Output of a DFT surrogate for known or invented materials

ML-r2SCAN+rVV10 gives the (0001) trigonal Mg1 O1 Sr1 Te1 surface in P3m1, trigonal an E_surf of 0.74 J m⁻².